In0.25Al0.125Ga0.625As–MgS0.8125Se0.1875 heterointerface, pseudomorphic on AlP(001) | ML-HSE06 + SOC (remark: this method failed a lab check) | hole barrier from the first layer into the second: 2.38 eV
In0.5625Ga0.4375As–Zn0.375Cd0.625Se0.9375Te0.0625 heterointerface, pseudomorphic on InP(001) | ML-HSE06 + SOC (remark: this method failed a lab check) | hole barrier from the first layer into the second: 0.68 eV
AlAs0.4375P0.5625–Al0.1875Ga0.8125Sb heterointerface, pseudomorphic on GaSb(001) | ML-HSE06 + SOC (remark: this method failed a lab check) | hole barrier from the first layer into the second: -0.84 eV
In0.5Ga0.5P–Al0.5Ga0.5As0.0625P0.9375 heterointerface, pseudomorphic on Al0.875Ga0.125P(001) | ML-HSE06 + SOC (remark: this method failed a lab check) | hole barrier from the first layer into the second: 0.43 eV
In0.3125Ga0.6875As/GaAs0.9375Sb0.0625 on GaAs(001) | ML-HSE06 + SOC (remark: this method failed a lab check) | hole barrier from the first layer into the second: 0.02 eV
Al0.1875Ga0.8125N–Mg0.1875Zn0.8125O heterointerface, pseudomorphic on In0.0625Al0.9375N(0001) | ML-HSE06 + SOC (remark: this method failed a lab check) | hole barrier from the first layer into the second: -0.11 eV
GaAs0.0625P0.9375/Zn0.8125Cd0.1875S on AlP(001) | ML-HSE06 + SOC (remark: this method failed a lab check) | hole barrier from the first layer into the second: 1.06 eV
In0.25Ga0.75P–In0.4375Al0.5625As0.4375P0.5625 heterointerface, pseudomorphic on InP(001) | ML-HSE06 + SOC (remark: this method failed a lab check) | hole barrier from the first layer into the second: 0.29 eV
Al0.125Ga0.875As0.625Sb0.375–In0.6875Al0.3125As heterointerface, pseudomorphic on InP(001) | ML-HSE06 + SOC (remark: this method failed a lab check) | hole barrier from the first layer into the second: 0.42 eV
In0.8125Al0.1875P0.875Sb0.125–Ga0.1875Al0.8125As0.1875Sb0.8125 heterointerface, pseudomorphic on InP(001) | ML-HSE06 + SOC (remark: this method failed a lab check) | hole barrier from the first layer into the second: -0.62 eV
GaAs/In0.1875Al0.3125Ga0.5As on GaAs(001) | ML-HSE06 + SOC (remark: this method failed a lab check) | hole barrier from the first layer into the second: 0.10 eV
In0.125Al0.375Ga0.5P–Al0.9375Ga0.0625As0.375P0.625 heterointerface, pseudomorphic on GaP0.9375Sb0.0625(001) | ML-HSE06 + SOC (remark: this method failed a lab check) | hole barrier from the first layer into the second: 0.09 eV
In0.5625Ga0.4375As–In0.375Al0.625As heterointerface, pseudomorphic on In0.375Al0.625As(001) | ML-HSE06 + SOC (remark: this method failed a lab check) | hole barrier from the first layer into the second: 0.37 eV
Si0.15625Ge0.75Sn0.09375–Si0.4375Ge0.5625 heterointerface, pseudomorphic on Ge(110) | ML-HSE06 + SOC (remark: this method failed a lab check) | hole barrier from the first layer into the second: 0.33 eV
InP–Zn0.375Cd0.625Se heterointerface, pseudomorphic on InP(110) | ML-HSE06 + SOC (remark: this method failed a lab check) | hole barrier from the first layer into the second: 0.37 eV
InAs–In0.625Al0.3125Ga0.0625As0.8125Sb0.1875 heterointerface, pseudomorphic on GaSb(001) | ML-HSE06 + SOC (remark: this method failed a lab check) | hole barrier from the first layer into the second: -0.08 eV
GaAs0.4375Sb0.5625–In0.0625Al0.875Ga0.0625As heterointerface, pseudomorphic on Al0.0625Ga0.9375As0.4375P0.5625(001) | ML-HSE06 + SOC (remark: this method failed a lab check) | hole barrier from the first layer into the second: 1.26 eV
Al0.5Ga0.5P–In0.125Ga0.875As0.75P0.25 heterointerface, pseudomorphic on GaP(110) | ML-HSE06 + SOC (remark: this method failed a lab check) | hole barrier from the first layer into the second: -0.98 eV
Hg0.6875Zn0.3125Se0.125Te0.875/CdTe on CdTe(001) | ML-HSE06 + SOC (remark: this method failed a lab check) | hole barrier from the first layer into the second: 0.37 eV
Al0.125Ga0.875Sb–Cd0.8125Mg0.1875Se heterointerface, pseudomorphic on InP(001) | ML-HSE06 + SOC (remark: this method failed a lab check) | hole barrier from the first layer into the second: 1.72 eV
InAs0.875P0.125–In0.5Al0.5As0.9375P0.0625 heterointerface, pseudomorphic on GaSb(110) | ML-HSE06 + SOC (remark: this method failed a lab check) | hole barrier from the first layer into the second: 0.09 eV
HgTe–InAs0.5P0.5 heterointerface, pseudomorphic on InP(001) | ML-HSE06 + SOC (remark: this method failed a lab check) | hole barrier from the first layer into the second: 0.89 eV
In0.375Al0.25Ga0.375As0.375Sb0.625–Al0.8125Ga0.1875As0.8125Sb0.1875 heterointerface, pseudomorphic on In0.75Ga0.25As0.9375Sb0.0625(001) | ML-HSE06 + SOC (remark: this method failed a lab check) | hole barrier from the first layer into the second: 0.47 eV
In0.1875Al0.8125As0.6875P0.3125–AlP heterointerface, pseudomorphic on InP(001) | ML-HSE06 + SOC (remark: this method failed a lab check) | hole barrier from the first layer into the second: 0.21 eV